Estimates for ideal, clean interfaces

Al$_{3}$Sc(111) deposited on WO$_{3}$(001)
functional: ML-r2SCAN+rVV10
remark: this method failed a lab check: a work of adhesion's change between two substrates
work of separation: 2.09 J m-2

rhombohedral Ag$_{3}$AsSe$_{3}$(11$\bar{2}$0)/orthorhombic GaO$_{2}$H(100) interface
functional: ML-r2SCAN+rVV10
work of separation: 0.33 J m-2

tetragonal NbPd$_{3}$(112)/hexagonal NiAs(10$\bar{1}$0) interface
functional: ML-r2SCAN+rVV10
work of separation: 2.73 J m-2

P63/mmc Ti(10-10) on Pmmn Cu3Al(100)
functional: ML-r2SCAN+rVV10
work of separation: 3.65 J m-2

orthorhombic BiCuS$_{2}$(001)/orthorhombic FeSe$_{2}$(101) interface
functional: ML-r2SCAN+rVV10
work of separation: 0.47 J m-2

Ca(111) deposited on Ta-terminated tungsten carbide-structured TaN(10$\bar{1}$1)
functional: ML-r2SCAN+rVV10
remark: this method has passed no lab check, and failed one on pairs that react
work of separation: 2.28 J m-2

cubic BN(100)/tetragonal RuIn$_{3}$(001) interface
functional: ML-r2SCAN+rVV10
work of separation: 1.46 J m-2

orthorhombic Cu$_{3}$Al(100)/cubic TiTc(110) interface
functional: ML-r2SCAN+rVV10
work of separation: 3.92 J m-2

Sb(0001) on V-ended V3Si(111) (A15 structure)
functional: ML-r2SCAN+rVV10
remark: this method has passed no lab check, and failed one on pairs that react
work of separation: 2.57 J m-2

hexagonal Ti$_{2}$InN(0001)/tetragonal Ni$_{2}$B(101) interface
functional: ML-r2SCAN+rVV10
work of separation: 5.18 J m-2

cubic MgCu$_{2}$(111)/rhombohedral Ti$_{2}$O$_{3}$(01$\bar{1}$2) interface
functional: ML-r2SCAN+rVV10
work of separation: 1.54 J m-2

Pm-3m HoRh(100) on Pnma YCuS2(100)
functional: ML-r2SCAN+rVV10
remark: this method failed a lab check: work of separation
work of separation: 2.1 J m-2

tetragonal Ca$_{4}$Sb$_{2}$O(001)/monoclinic HfO$_{2}$(11$\bar{1}$) interface
functional: ML-r2SCAN+rVV10
work of separation: 0.69 J m-2

SiO$_{2}$(110) [I$\bar{4}$2d]/orthorhombic Sr$_{3}$SiO(010) interface
functional: ML-r2SCAN+rVV10
work of separation: 2.89 J m-2

cubic Li(110)/cubic HfB$_{12}$(111) interface
functional: ML-r2SCAN+rVV10
work of separation: 3.57 J m-2

Zr(0001) on SnO2(101) (rutile structure)
functional: ML-r2SCAN+rVV10
remark: this method failed a lab check: a work of adhesion's change between two substrates
work of separation: 6.05 J m-2

rhombohedral Bi$_{2}$Te$_{2}$Se(0001)/orthorhombic Ag$_{2}$O$_{3}$(110) interface
functional: ML-r2SCAN+rVV10
work of separation: 1.14 J m-2

trigonal Ag$_{2}$F(10$\bar{1}$0)/hexagonal NiAs(10$\bar{1}$1) interface
functional: ML-r2SCAN+rVV10
work of separation: 1.66 J m-2

orthorhombic ScGe$_{2}$(021)/cubic ZrW$_{2}$(110) interface
functional: ML-r2SCAN+rVV10
work of separation: 4.1 J m-2

cubic Al(100)/tetragonal BiOF(001) interface
functional: ML-r2SCAN+rVV10
remark: this method failed a lab check: work of separation
work of separation: 0.63 J m-2

Ca(111) deposited on Ta-terminated TaB$_{2}$(0001)
functional: ML-r2SCAN+rVV10
remark: this method has passed no lab check, and failed one on pairs that react
work of separation: 2.14 J m-2

hexagonal NbAu$_{2}$(11$\bar{2}$0)/tetragonal BaTiO$_{3}$(100) interface
functional: ML-r2SCAN+rVV10
remark: this method failed a lab check: work of separation
work of separation: 1.97 J m-2

W(110) [Im$\bar{3}$m]/cubic YPt$_{2}$(111) interface
functional: ML-r2SCAN+rVV10
work of separation: 4.56 J m-2

P63/mmc RhTe(10-10) on Fm-3m Au(111)
functional: ML-r2SCAN+rVV10
work of separation: 1.1 J m-2

orthorhombic W$_{2}$C(111)/orthorhombic InI(010) interface
functional: ML-r2SCAN+rVV10
remark: this method failed a lab check: work of separation
work of separation: 1.57 J m-2

TaN(11$\bar{2}$0) [P$\bar{6}$2m]/orthorhombic Ba$_{2}$PdF$_{6}$(100) interface
functional: ML-r2SCAN+rVV10
remark: this method failed a lab check: work of separation
work of separation: 1.05 J m-2

orthorhombic V$_{6}$Si$_{5}$(011)/trigonal MgI$_{2}$(0001) interface
functional: ML-r2SCAN+rVV10
remark: this method failed a lab check: work of separation
work of separation: 0.42 J m-2

cubic V(110)/cubic Na$_{2}$Te(111) interface
functional: ML-r2SCAN+rVV10
remark: this method failed a lab check: work of separation
work of separation: 0.69 J m-2

P63/mmc V2AlC(0001) on R-3m LaCuO2(01-12)
functional: ML-r2SCAN+rVV10
remark: this method failed a lab check: work of separation
work of separation: 2.72 J m-2

Fm-3m NbN(100) on I4/mmm ZrAl3(001)
functional: ML-r2SCAN+rVV10
work of separation: 2.24 J m-2

orthorhombic Pt$_{2}$Ge$_{3}$(100)/hexagonal Pd$_{2}$Si(10$\bar{1}$0) interface
functional: ML-r2SCAN+rVV10
work of separation: 3.33 J m-2

tetragonal MoO$_{2}$(001)/tetragonal Ca$_{4}$Sb$_{2}$O(001) interface
functional: ML-r2SCAN+rVV10
remark: this method failed a lab check: work of separation
work of separation: 1.65 J m-2